Rough figures, taken from calculations and perturbed at random

Within approximate HSE06, the Al_Ga-C_N associate in GaN is found to have a transition level below conduction band (0/-1) of 2.54 eV.

Within approximate HSE06, the Mg_B-S_N associate in BN (space group F-43m) is found to have a transition level below conduction band (+1/0) of 5.54 eV.

Within approximate HSE06, the Si_Al-V_O associate in theta-Al2O3 is found to have a transition level below conduction band (0/-1) of 0.94 eV.

Within approximate HSE06, the S_O-O_i associate in m-HfO2 (remark: S_O–O_i(0) has rearranged away from the named sites) is found to have a transition level below conduction band (0/-2) of 2.4 eV.